## trigonal CaCd2Sb2(0001)/trigonal CaO2H2(0001)
ML-r2SCAN+rVV10 results
remark: this method failed a lab check
work of separation (WoS): 0.4 J m-2